A fitted model's guesses for materials that may not exist (not calculations):

Calculations on the (11-26) surface of ZnGeSe2 [R3m] (from the bulk band edges) with ML-r²SCAN yield an ionization potential of 5.18 eV.
Calculations on the (02-21) facet of GaRh₃O₆ [R3] (from the bulk band edges) with ML-r²SCAN yield an ionization potential of 5.88 eV.
Calculations on the (111) surface of MgZn5O6 [C2/m] (from the bulk band edges) with ML-HSE yield an ionization potential of 6.16 eV.
With ML-r2SCAN+U, we obtain for the (100) surface of Mg3Mn2O7 [Cmc21] (from the bulk band edges) an ionization potential of 5.88 eV.
Calculations on the (0 1 3) facet of perovskite PrTiO₃ (from the bulk band edges) with ML-HSE (remark: 4f levels left out) yield an ionization potential of 3.57 eV.
With ML-r²SCAN, we obtain for the (1 0 0) facet of BeMnO₂ [Pna2₁] (from the bulk band edges) an ionization potential of 4.76 eV.
Calculations on the (111) surface of Cs2PdH6 [Fm-3m] (from the bulk band edges) with ML-HSE yield an ionization potential of 5.55 eV.
With ML-r²SCAN, we obtain for the (1 0 -1) facet of Sr₅Al₆O₁₄ [P2₁/c] (from the bulk band edges) an ionization potential of 5.61 eV.